Calculated results with some random noise added

corundum (Al$_2$O$_3$), Ge$_{Al}$-Hf$_{Al}$ associate by approximate HSE (remark: some electrons of Ge_Al–Hf_Al(-4) may be the host's own; Ge_Al–Hf_Al(-4) may not be converged; the host may rearrange around Ge_Al–Hf_Al(-4)) -> trap level E$_t$ − E$_v$ (2−/4−) 8.58 eV